C3H6AgO7As (P-1) was studied in ML-r2SCAN+rVV10, where its stiffness coefficient c11 equals 44 GPa.